Surrogate-model predictions for real and hypothetical materials (not simulated directly).

Task: estimate the ML-HSE06 result for H4ThMo4O16 (I41/a).
Answer: estimated E_g 4.89 eV

Task: estimate the ML-r2SCAN result for Zr8Cd9Cu4Hg3O14 (P-1).
Answer: Drude plasma frequency 3.27 eV